K2Sb2NbSe6 in C2/m
functional: ML-r2SCAN+rVV10 shifted to the HSE06 gap
estimated onset above band gap: 0.128 eV

SbCd2GaO6 in C2/c
functional: ML-r2SCAN shifted to the HSE06 gap
estimated onset above band gap: 0.485 eV